# Machine-learning estimates for materials that may not exist (not simulated directly)

We ran ML-r²SCAN+D3 on a-As42Ge5Si5S48 (remark: a learned potential made the glass) and found that its predicted band gap (tail states excluded) is 1.94 eV.
When the a-ZrO2–crystalline Ta3MoN4 interface, interfacial oxygen 7 nm⁻² is calculated with ML-r2SCAN meta-GGA (remark: a learned potential made the glass; this method failed a lab check), the effective gate work function φm,eff is 5.03 eV.
We ran ML-r2SCAN meta-GGA on amorphous Al55Se45 oxynitride with 19% N (remark: a learned potential made the glass) and found that its formation energy E_f is -2.15 eV per atom.
We ran ML-r2SCAN meta-GGA on Ti7SiO16 [Pc] and found that its high-frequency dielectric constant ε∞ (r2SCAN) is 6.04.
We ran ML-r²SCAN+rVV10 with HSE06 band edges on a Ni3Si(100) [Pm-3m]/BaZrO3(100) [Pm-3m] stack (remark: this method failed a lab check) and found that its Ec − EF at the interface is 1.64 eV.
We ran ML-HSE06 hybrid DFT on Al4H6C3(BP4O16)(PO4) [P2_1] and found that its predicted electronic band gap is 6.69 eV.
When amorphous As54S46 is calculated with an ML model of a learned potential, the specific mass is 3.32 g/cm3.
We ran ML-r²SCAN+rVV10 with HSE06 band edges on a TaS2(0001) [P6_3/mmc]/AlSb(100) [F-43m] stack (remark: this method failed a lab check) and found that its Ec − EF at the interface is 1.15 eV.